Estimates for ideal, clean interfaces

film of I4/mcm Ta2Ni (211) on P-3m1 PtSe2 (0001); estimated r2SCAN+rVV10; work of separation per unit area 2.15 J/m2
Fm-3m Co(111) on P63mc ZnS(10-10) [4H polytype]; estimated r2SCAN+rVV10 (remark: this method failed a lab check: work of separation); work of separation per unit area 1.43 J/m2
Ag(111) on SrF2(111) (fluorite structure); estimated r2SCAN+rVV10 (remark: this method failed a lab check: a work of adhesion's change between two substrates); interface separation energy 0.43 J/m2
film of R-3m Bi4Se3 (0001) on Fd-3m YPt2 (100); estimated r2SCAN+rVV10; work of separation per unit area 1.65 J/m2
film of Fm-3m Rh (100) on R-3c LaAlO3 (10-11); estimated r2SCAN+rVV10 (remark: this method failed a lab check: work of separation); work of separation per unit area 1.15 J/m2
film of Fm-3m Co2MnAl (111) on P6_3/mmc MoSe2 (0001); estimated r2SCAN+rVV10 (remark: this method failed a lab check: work of separation); work of separation per unit area 1.41 J/m2
film of P6_3/mmc Er (0001) on C2/c GdNbO4 (010); estimated r2SCAN+rVV10 (remark: this method failed a lab check: work of separation); work of separation per unit area 1.91 J/m2
film of Cmcm TlI (001) on C2/m CuNbO3 (110); estimated r2SCAN+rVV10; work of separation per unit area 0.58 J/m2
film of P2_1/c TaON (111) on I4/mmm Sr2TiO4 (001); estimated r2SCAN+rVV10; work of separation per unit area 0.77 J/m2
film of I4/mcm Pt3Ge (101) on F-43m InSb (111)A; estimated r2SCAN+rVV10 (remark: this method failed a lab check: work of separation); work of separation per unit area 1.74 J/m2
film of C2/m Ni3Sn4 (100) on R-3c LaCuO3 (01-12); estimated r2SCAN+rVV10; work of separation per unit area 2.96 J/m2
Fm-3m ZrN(100) on I4/mcm Zr2Si(001); estimated r2SCAN+rVV10; work of separation per unit area 3.29 J/m2
film of Pm-3m SrTl (110) on P2_13 PtAl (110); estimated r2SCAN+rVV10; work of separation per unit area 2.29 J/m2
film of Fm-3m ScSb (100) on P6_3/mmc Co (10-10); estimated r2SCAN+rVV10; work of separation per unit area 2.41 J/m2
film of P-6m2 MoP (10-11) on Fd-3m HfW2 (110); estimated r2SCAN+rVV10; work of separation per unit area 4.79 J/m2
film of Fm-3m BaSe (100) on I-4 ZnGa2S4 (100); estimated r2SCAN+rVV10; work of separation per unit area 0.25 J/m2
film of P-6m2 WN (10-12) on F-43m TmNiSb (100); estimated r2SCAN+rVV10 (remark: this method failed a lab check: work of separation); work of separation per unit area 3.25 J/m2
film of Fm-3m Pt (110) on Fm-3m Co2FeAl (110); estimated r2SCAN+rVV10; work of separation per unit area 4.85 J/m2
film of Fm-3m HgPo (100) on P6/mmm YB2 (10-11); estimated r2SCAN+rVV10; work of separation per unit area 1.96 J/m2
film of Pm-3m FeRh (110) on Fm-3m CdF2 (111); estimated r2SCAN+rVV10 (remark: this method failed a lab check: work of separation); work of separation per unit area 1.24 J/m2
P-31c Ti6O(10-10) on P212121 BeO2H2(011); estimated r2SCAN+rVV10 (remark: this method failed a lab check: work of separation); work of separation per unit area 1.05 J/m2
P-421c Pd4Se(110) on P63mc InN(10-10); estimated r2SCAN+rVV10 (remark: this method failed a lab check: work of separation); work of separation per unit area 2.5 J/m2
film of Fm-3m HfN (100) on I4/m Nb5Se4 (100); estimated r2SCAN+rVV10; work of separation per unit area 0.88 J/m2
film of Pm-3m TmAu (110) on Pm-3n W (100); estimated r2SCAN+rVV10; work of separation per unit area 3.62 J/m2